Surrogate-model predictions

* bixbyite In2O3 [Ia-3], one N atom in place of a host O atom in the first coordination shell of the Cl-on-O substitution: ML-estimated HSE06 (remark: shallow levels aren't counted) transition level above valence band (+4/+3) 0.82 eV
* quartz (SiO2) [P3221], nearest-neighbor pair of sodium substituting for silicon and hafnium in place of one silicon atom: surrogate HSE06 (remark: shallow levels aren't counted) transition level above valence band (+1/0) 1.58 eV
* hexagonal La2O3 [P-3m1, #164], complex of a vanadium interstitial and O-site Se: ML-estimated DFT-HSE06 (remark: shallow levels aren't counted) (2−/−) level relative to the valence band maximum 5.17 eV
* wurtzite GaN, nearest-neighbor pair of a Sb_Ga substitution and substitutional silver on the gallium sublattice: estimated HSE06 (remark: shallow levels aren't counted) +1/0 level, VBM-referenced 0.92 eV
* polar orthorhombic HfO2, Re_Hf-Be_i pair: ML-predicted HSE06 (remark: shallow levels aren't counted) thermodynamic charge transition level (+4/+3) from the valence band 2.2 eV
* α-Al2O3 [R-3c], C on O's site next to In on Al's site: ML-predicted HSE06 (remark: shallow levels aren't counted) thermodynamic charge transition level (+4/+3) from the valence band 1.57 eV
* 2H-WS2, first-neighbour pair formed by the Ti_W substitutional defect and Nb substituting for W: estimated HSE06 (remark: shallow levels aren't counted) -1/-2 ionization level above the VBM 0.67 eV
* monoclinic ZrO2, carbon substituting for zirconium paired with a Sr_Zr substitution: ML-estimated HSE06 (remark: shallow levels aren't counted) thermodynamic charge transition level (0/-2) from the valence band 1.68 eV
* w-AlN, K at an interstitial site complexed with vanadium at an interstitial site: ML-HSE06 (remark: shallow levels aren't counted) transition level above valence band (+4/+3) 1.19 eV
* 3C-GaP, nearest-neighbour configuration of one K atom in an interstitial position and Te on the P sublattice: ML-estimated HSE06 (remark: shallow levels aren't counted) (+2/0) level measured from the valence band maximum 2.18 eV
* rhombohedral LaAlO3 [R-3c], one Li atom in place of a host La atom with the Cu_Al substitutional defect as its nearest neighbour: ML-estimated HSE06 (remark: shallow levels aren't counted) energy of the +2/+1 transition above the valence band top 0.11 eV
* diamond cubic Si, complex of a monovacancy and vanadium in an interstitial position: ML-estimated HSE06 hybrid DFT (remark: shallow levels aren't counted) (0/−1) thermodynamic transition level above the valence band edge 0.76 eV